The following values are all machine-learning estimates of the named functional's results, rather than calculations or measurements. Some random noise has been added.

In this work, the relaxed separation work (lower of the values for leaving the impurity on the film or on the substrate) for the W(110)/NbO(110) (niobium monoxide structure) interface with 0.93 ML of P (remark: not checked against measurements) at the ML-predicted r2SCAN level is 2.46 J/m2.
Based on ML-predicted HSE06, the vacancy-dopant cluster binding energy (amount by which the neutral cluster lies below all its isolated neutral parts) for the Sn2Si2V cluster in Ge is estimated at 1.26 eV.
For the dopant segregation energy (positive if the dopant prefers the semiconductor interior to every interface site) for Be substituting for Si at an interface site in the Nb/Si(110) stack (remark: an idealized interface), the ML-predicted r2SCAN value is -2.1 eV.
We report the ML-predicted HSE06 defect-defect binding energy for the nearest-neighbour configuration of N occupying one As site and H at an interstitial site in zinc-blende BAs (remark: all defects neutral) as 2.85 eV.
For a pair of adjacent defects in zinc-blende ZnS comprising the Pt interstitial and the Br_S substitutional defect (remark: all defects neutral), the ML-predicted HSE06 defect-pair binding energy is 1.0 eV.
What does ML-predicted r2SCAN+rVV10 give for the work of separation after relaxation of the Na(110)/TiO2-ended SrTiO3(001) (cubic perovskite structure) stack with 8.2 atoms of Cl per square nanometre between the layers (remark: this method failed a lab check: a work of adhesion's change between two substrates)? 1.4 J/m².
For a single Si atom replacing O in the first coordination shell of Bi on the Ge sublattice in GeO2 (P42/mnm) (remark: all defects neutral), we find the ML-predicted HSE06 binding energy to be about 2.96 eV.
For F at an interstitial site at the boundary between Ge(001) and a film of VNi2 (remark: an idealized interface), the segregation energy (best interface site versus semiconductor bulk, negative values favour pile-up) at the ML-predicted r2SCAN level of theory is -0.7 eV.
For a system consisting of one B atom in an interstitial position in the interfacial region of Mg/Si(111) (remark: an idealized interface), the ML-predicted r2SCAN segregation energy per atom (most stable interface position minus a position inside the semiconductor) is about -4.0 eV.
